Predictions of a model fitted to DFT for possibly hypothetical materials (not first-principles results).

According to ML-r2SCAN meta-GGA, TlCu5V3O13 in P-1 has a static k value of 14.2.